Estimates, from a fitted model

For each compound: ML-estimated longitudinal velocity [km s⁻¹]; ML-estimated atomic volume [Å^3]
Ni₄Sb₁.₂Sn₁₀.₈ is 4.10 21.2
P4/nmm BiPbSO is 3.25 22.1
Ca₂MnSb₂ is 4.09 28.6
Sr₂SiH₂O₅ is 5.5 12.47
Ho₀.₈Tm₀.₂ is 3.06 30.8
CrGeS₃ is 4.41 19.46
ZrGe₂I₄Br₄ is 2.27 35.3
LuNbSe4 is 3.43 24.1
Al₄In₃Ag₃Te₁₂ is 3.16 31.6
Mg2Al2Cr2MoO10 is 8.2 9.98
half-Heusler TmSbPt is 4.16 22.7
Ca3.9Ce0.1Bi3 is 3.27 31.9
P6/mmm Ta7Cu3O8 is 5.4 12.11
Tb2Mn3As7Cu9 is 4.33 15.79
In₂Ru₂O₇ is 6.6 11.38
Mg₂H₃Br is 5.4 13.89
IBr₃ is 1.97 35.4
MnCrSb is 4.37 17.78
Eu₀.₄₂Ni₄N₄.₉Sn₇.₁ is 4.86 15.81